A fitted model's guesses for materials that may not exist.

crystal, symmetry, functional, remark, largest atomic moment [μB]
SmFe2Al intermetallic, "Pmma, no. 51", ML-r2SCAN, 4f moments left out, 2.61
Ir4S3O3, "C222, no. 21", ML-r2SCAN+U, -, 0.51
Bi2Cu2O5, C2/c, ML-r2SCAN+U, -, 0.65
NbAl2Fe6Ni4Pt, "C2, no. 5", ML-r2SCAN, -, 2.92